Surrogate-model predictions

When Pm-3m CoGa(110) on Pm-3m Cu3Au(100) is calculated with surrogate r²SCAN+rVV10, the ideal work of separation is 3.32 J m⁻².
When FePt(001)/MnAl(001) is calculated with surrogate r²SCAN+rVV10, the ideal work of separation is 6 J m⁻².
When IrO2(100)/BaAu2O4(112) is calculated with surrogate r²SCAN+rVV10 (remark: this method failed a lab check: work of separation), the ideal work of separation is 1.93 J m⁻².
When PdSb2(110)/LuRh2(110) is calculated with surrogate r²SCAN+rVV10, the ideal work of separation is 3.08 J m⁻².